{"compound": "monoclinic Ba2Ag5LaS6", "space_group": "No. 12", "method": "ML-r2SCAN + spin-orbit coupling", "spin splitting ΔCB [meV]": 0.0}
{"compound": "tetragonal InBP2", "space_group": "No. 115", "method": "ML-r2SCAN + spin-orbit coupling", "spin splitting ΔCB [meV]": 0.0}
{"compound": "monoclinic YAsSe4", "space_group": "No. 14", "method": "ML-r2SCAN + spin-orbit coupling", "spin splitting ΔCB [meV]": 0.0}
{"compound": "tetragonal Cs2YCuP2", "space_group": "No. 115", "method": "ML-r2SCAN + spin-orbit coupling", "spin splitting ΔCB [meV]": 0.1}
{"compound": "LiPtRhO4", "space_group": "P-1", "method": "ML-r2SCAN + spin-orbit coupling", "spin splitting ΔCB [meV]": 0.0}
{"compound": "orthorhombic B2PdKr3F14", "space_group": "No. 28", "method": "ML-r2SCAN + spin-orbit coupling", "spin splitting ΔCB [meV]": 0.2}
{"compound": "monoclinic K2H5C4BrO3", "space_group": "No. 11", "method": "ML-r2SCAN + spin-orbit coupling", "spin splitting ΔCB [meV]": 0.0}
{"compound": "orthorhombic Rb3TaTe2O2", "space_group": "No. 42", "method": "ML-r2SCAN + spin-orbit coupling", "spin splitting ΔCB [meV]": 2.1}
{"compound": "tetragonal K5AlSi3H14", "space_group": "No. 123", "method": "ML-r2SCAN + spin-orbit coupling", "spin splitting ΔCB [meV]": 0.0}
{"compound": "monoclinic CsFr2Na3Cl6", "space_group": "No. 12", "method": "ML-r2SCAN + spin-orbit coupling", "spin splitting ΔCB [meV]": 0.0}
{"compound": "monoclinic C10H12Cl2S4", "space_group": "No. 14", "method": "ML-r2SCAN + spin-orbit coupling", "spin splitting ΔCB [meV]": 0.0}
{"compound": "orthorhombic Cs4Cu3C7Se", "space_group": "No. 28", "method": "ML-r2SCAN + spin-orbit coupling", "spin splitting ΔCB [meV]": 0.0}
{"compound": "monoclinic O12H4B2F2Al4", "space_group": "No. 15", "method": "ML-r2SCAN + spin-orbit coupling", "spin splitting ΔCB [meV]": 0.0}
{"compound": "triclinic BaNaInAgF6", "space_group": "No. 1", "method": "ML-r2SCAN + spin-orbit coupling", "spin splitting ΔCB [meV]": 0.0}
{"compound": "monoclinic Ge2SiSe4", "space_group": "No. 11", "method": "ML-r2SCAN + spin-orbit coupling", "spin splitting ΔCB [meV]": 0.0}
{"compound": "cubic LiCuN", "space_group": "No. 216", "method": "ML-r2SCAN + spin-orbit coupling", "spin splitting ΔCB [meV]": 0.0}
{"compound": "orthorhombic Ca3C3Te", "space_group": "No. 65", "method": "ML-r2SCAN + spin-orbit coupling", "spin splitting ΔCB [meV]": 0.0}
{"compound": "C19H25NO8", "space_group": "P1", "method": "ML-r2SCAN + spin-orbit coupling", "spin splitting ΔCB [meV]": 0.0}
{"compound": "tetragonal Rb3Ge2Cl7", "space_group": "No. 139", "method": "ML-r2SCAN + spin-orbit coupling", "spin splitting ΔCB [meV]": 0.0}
{"compound": "BaCuInP2", "space_group": "P21", "method": "ML-r2SCAN + spin-orbit coupling", "spin splitting ΔCB [meV]": 0.1}
{"compound": "monoclinic PtC10N2H10Cl4", "space_group": "No. 12", "method": "ML-r2SCAN + spin-orbit coupling", "spin splitting ΔCB [meV]": 0.0}
{"compound": "triclinic RbAgHgSe2", "space_group": "No. 2", "method": "ML-r2SCAN + spin-orbit coupling", "spin splitting ΔCB [meV]": 0.0}
{"compound": "monoclinic BeIn2O4", "space_group": "No. 8", "method": "ML-r2SCAN + spin-orbit coupling", "spin splitting ΔCB [meV]": 0.0}
{"compound": "monoclinic Al6ON5Cl", "space_group": "No. 9", "method": "ML-r2SCAN + spin-orbit coupling", "spin splitting ΔCB [meV]": 0.0}
{"compound": "monoclinic RbAuBr4", "space_group": "No. 15", "method": "ML-r2SCAN + spin-orbit coupling", "spin splitting ΔCB [meV]": 0.0}
{"compound": "monoclinic Cu2AuPaO6", "space_group": "No. 12", "method": "ML-r2SCAN + spin-orbit coupling", "spin splitting ΔCB [meV]": 0.0}
{"compound": "rhombohedral Na2TlBiCl6", "space_group": "No. 146", "method": "ML-r2SCAN + spin-orbit coupling", "spin splitting ΔCB [meV]": 120.3}
{"compound": "cubic Rb7NaSn8", "space_group": "No. 205", "method": "ML-r2SCAN + spin-orbit coupling", "spin splitting ΔCB [meV]": 0.0}
{"compound": "hexagonal Sr10SnGe3As12", "space_group": "No. 187", "method": "ML-r2SCAN + spin-orbit coupling", "spin splitting ΔCB [meV]": 0.0}
{"compound": "cubic KSrIrH6", "space_group": "No. 216", "method": "ML-r2SCAN + spin-orbit coupling", "spin splitting ΔCB [meV]": 0.0}
{"compound": "hexagonal Sr4Ta2O9", "space_group": "No. 176", "method": "ML-r2SCAN + spin-orbit coupling", "spin splitting ΔCB [meV]": 0.0}
{"compound": "orthorhombic KCa3Zr6TaP2O23", "space_group": "No. 16", "method": "ML-r2SCAN + spin-orbit coupling", "spin splitting ΔCB [meV]": 0.0}